Machine-learning estimates, not calculations

When Liᵢ-Clᵢ in monoclinic ZrO₂ is calculated with estimated HSE06, the binding energy Eb (energy released on pairing) for neutral pair from neutral constituents is 2.06 eV.